Estimated by a model fitted to DFT

[ML-HSE06] zinc-blende ZnS (F-43m), Br substituting for S next to substitutional Si on the Zn sublattice: binding energy evaluated at the valence band's top = -1.1 eV
[surrogate r2SCAN] hexagonal La2O3, Re in interstitial configuration carrying total charge +1: activation energy for migration = 1.7 eV
[ML-HSE06] alpha-quartz GeO2, first-neighbour pair formed by interstitial Fe and the C-on-Ge substitution (remark: shallow levels aren't counted): +2/+1 charge-state transition energy above the VBM = 2.53 eV
[surrogate HSE06] zinc-blende GaAs, Hf atom occupying a Ga site beside Hf replacing a Ga atom: binding energy for Hf_Ga(+1) + Hf_Ga(+1) + 2 e⁻ → Hf_Ga–Hf_Ga(0) = -0.12 eV
[ML-estimated r2SCAN] Y3Al5O12 (Ia-3d), mobile interstitial Fe, q = +2, garnet: kinetic barrier to long-range diffusion = 0.77 eV
[ML-HSE06] monoclinic Ga2O3, extra Ga atom between lattice sites in the first coordination shell of an extra Mn atom between lattice sites (remark: shallow levels aren't counted): ε(+5/+4) above the valence band maximum = 1.9 eV
[estimated r2SCAN] CdTe (F-43m), +1 state of P_int, zinc-blende: migration barrier = 0.6 eV
[ML-estimated HSE06] low quartz (SiO2), P-on-O substitution and C on the O sublattice side by side: binding energy when E_F lies at the conduction band's bottom = -0.62 eV
[estimated HSE06] diamond (C), Mg-on-C substitution with the I-on-C substitution as its nearest neighbour: binding energy (positive if they attract) (I_C(+2) + Mg_C(0) → I_C–Mg_C(+2)) = 5.51 eV
[estimated HSE06] monoclinic HfO2, substitutional S on the O sublattice next to a Cr atom at an interstitial site (remark: shallow levels aren't counted): depth of the +1/0 level below the CBM = 2.04 eV
[ML-estimated HSE06] orthorhombic Si2N2O, Ag_Si-S_O pair: charge-neutral pair binding energy = 2.7 eV
[ML-HSE06] wurtzite AlN (P63mc), nearest-neighbour configuration of Ti at a site normally held by Al and substitutional Si on the N site (remark: shallow levels aren't counted): thermodynamic +4/+3 level above the valence band = 0.55 eV
[ML-predicted HSE06] diamond cubic Si (Fd-3m), interstitial Cl adjacent to one H atom in an interstitial position: charge-neutral pair binding energy = 2.15 eV
[ML-HSE06] WS2 (P63/mmc), interstitial Sb diffusion, bulk 2H, charge +1: hopping barrier for long-range diffusion = 0.93 eV
[ML-HSE06] alpha-Al2O3 (R-3c), Ta_Al substitution next to a C_i interstitial: pair binding energy at total charge +2 = 1.15 eV
[ML-estimated HSE06] zinc-blende ZnTe, single C atom replacing Te adjacent to a single S atom replacing Te: binding energy (positive if they attract) (between neutral defects) = 0.13 eV